Estimated by a model fitted to DFT

a film of tetragonal Cr₅B₃(001) on CsCl-type TbZn(100) was studied in surrogate r2SCAN+rVV10, where its W_sep equals 4.28 J m⁻².

a film of orthorhombic Y₃Ge₅(011) on L12 NbRh₃(100) was studied in surrogate r2SCAN+rVV10, where its W_sep equals 4.19 J m⁻².

Cmc21 WP2(010) on I41/a CaMoO4(101) was studied in surrogate r2SCAN+rVV10 (remark: this method failed a lab check: work of separation), where its W_sep equals 0.56 J m⁻².

Within surrogate r2SCAN+rVV10, a film of cubic LuMg(110) on cubic PbSe(110) (remark: this method failed a lab check: work of separation) is found to have a W_sep of 1.81 J m⁻².

Pm-3m CoAl(110) on F-43m GaN(110) was studied in surrogate r2SCAN+rVV10 (remark: this method failed a lab check: work of separation), where its W_sep equals 2.22 J m⁻².

Within surrogate r2SCAN+rVV10, TiN(001) deposited on rock salt-structured KCl(001) (remark: this method failed a lab check: a work of adhesion's change between two substrates) is found to have a W_sep of 0.34 J m⁻².

Within surrogate r2SCAN+rVV10, a film of α-Pt₂Si(101) on cubic Ca(110) is found to have a W_sep of 2.94 J m⁻².

a film of cubic RbBr(110) on cubic SiC₂N₄(110) was studied in surrogate r2SCAN+rVV10, where its W_sep equals 0.26 J m⁻².

a film of cubic ZrB₁₂(100) on rock-salt CdO(100) was studied in surrogate r2SCAN+rVV10 (remark: this method failed a lab check: work of separation), where its W_sep equals 1.84 J m⁻².

Within surrogate r2SCAN+rVV10, a film of pyrite-type CuS₂(110) on cubic LaS(100) is found to have a W_sep of 2.55 J m⁻².

Within surrogate r2SCAN+rVV10, a film of hexagonal Pm(0001) on cubic ZnS(111)A (remark: this method failed a lab check: work of separation) is found to have a W_sep of 2.05 J m⁻².

a film of monoclinic MoO₂(100) on monoclinic Sr₂Ru₃O₁₀(100) was studied in surrogate r2SCAN+rVV10, where its W_sep equals 1.62 J m⁻².